ML-r2SCAN meta-GGA gives AgHgVS4 in Pnma a K$_{0}$ of 37.6 GPa. ML-r2SCAN+rVV10 predicts that La$_{12}$NiBi$_{4}$Pt in P$\bar{6}$2m, No. 189 has a K$_{0}$ of 49.3 GPa. ML-r2SCAN meta-GGA predicts that CaZrSiRu$_{2}$ in P4mm, No. 99 has a K$_{0}$ of 92 GPa. ML-r2SCAN meta-GGA predicts that rubidium hexafluorostannate (Rb$_{2}$SnF$_{6}$) in Cmme, No. 67 has a K$_{0}$ of 25.2 GPa. ML-r2SCAN meta-GGA gives CuBiO$_{3}$ in P$\bar{1}$, No. 2 a K$_{0}$ of 71 GPa. ML-r2SCAN meta-GGA gives Ni6AgAs2 in Cmmm a K$_{0}$ of 168 GPa. ML-r2SCAN meta-GGA gives Ca$_{2}$Hf$_{7}$O$_{16}$ in Cm, No. 8 a K$_{0}$ of 174 GPa. ML-r2SCAN meta-GGA predicts that Mn$_{5}$Al$_{2}$Sb in I4/mcm, No. 140 has a K$_{0}$ of 76 GPa. ML-r2SCAN+rVV10 predicts that Ba$_{2}$BeCu$_{2}$AgAs$_{4}$ in P312, No. 149 has a K$_{0}$ of 69 GPa. ML-r2SCAN meta-GGA gives K2Tl2TeWO6 in P-3 a K$_{0}$ of 31.6 GPa. ML-r2SCAN meta-GGA gives K2Ba5Nb8O26 in Immm a K$_{0}$ of 82 GPa. ML-r2SCAN meta-GGA gives Sc$_{5}$AsO$_{6}$ in P1, No. 1 a K$_{0}$ of 143 GPa. ML-r2SCAN meta-GGA predicts that Lu$_{3}$BiS$_{6}$ in Ia$\bar{3}$, No. 206 has a K$_{0}$ of 70 GPa. ML-r2SCAN+rVV10 gives Cu$_{6}$Al$_{2}$B in Fm$\bar{3}$m, No. 225 a K$_{0}$ of 156 GPa. ML-r2SCAN meta-GGA predicts that Nb$_{8}$O$_{7}$P in P6$_{3}$mc, No. 186 has a K$_{0}$ of 243 GPa. ML-r2SCAN meta-GGA predicts that Ca$_{6}$Ti$_{4}$Cu$_{4}$Ir in P4/nmm, No. 129 has a K$_{0}$ of 42.1 GPa. ML-r2SCAN meta-GGA predicts that YScAu$_{2}$Pd$_{2}$ in P$\bar{3}$m1, No. 164 has a K$_{0}$ of 117 GPa. ML-r2SCAN meta-GGA predicts that Hf$_{2}$GeSiO$_{8}$ in I$\bar{4}$m2, No. 119 has a K$_{0}$ of 232 GPa. ML-r2SCAN meta-GGA predicts that Ba1 O12 Ra1 Sn2 Te2 in P1 has a K$_{0}$ of 94 GPa. ML-r2SCAN meta-GGA gives Ca$_{2}$AgGe$_{3}$ in Fmmm, No. 69 a K$_{0}$ of 59 GPa. ML-r2SCAN meta-GGA gives La3Hf4Pd2 in C2/m a K$_{0}$ of 63 GPa. ML-r2SCAN meta-GGA gives La$_{4}$Co$_{3}$ in R$\bar{3}$m, No. 166 a K$_{0}$ of 40.1 GPa. ML-r2SCAN meta-GGA predicts that NbRu3Ga2 in P4/mmm has a K$_{0}$ of 236 GPa. ML-r2SCAN+U gives MnNb$_{4}$O$_{12}$ in P1, No. 1 a K$_{0}$ of 96 GPa. ML-DFT (PBEsol) gives VGa$_{4}$IrRu$_{6}$ in I$\bar{4}$3m, No. 217 a K$_{0}$ of 261 GPa. ML-r2SCAN meta-GGA gives Ta$_{11}$RuSi$_{24}$ in P2$_{1}$, No. 4 a K$_{0}$ of 196 GPa. ML-r2SCAN meta-GGA predicts that U$_{2}$Ni$_{3}$Pt$_{2}$O$_{14}$ in I4$_{1}$md, No. 109 has a K$_{0}$ of 170 GPa. ML-DFT (PBEsol) predicts that TmNi2B2C in I4/mmm has a K$_{0}$ of 207 GPa. ML-r2SCAN meta-GGA gives CrAu$_{14}$Al in Amm2, No. 38 a K$_{0}$ of 146 GPa. ML-r2SCAN meta-GGA gives YAlTeO6 in P-6c2 a K$_{0}$ of 162 GPa. ML-r2SCAN+rVV10 predicts that Hg$_{2}$Ge$_{3}$S$_{8}$ in C2/m, No. 12 has a K$_{0}$ of 52 GPa. ML-r2SCAN meta-GGA gives thallium(III) fluoride (TlF$_{3}$) in C2/m, No. 12 a K$_{0}$ of 41.2 GPa.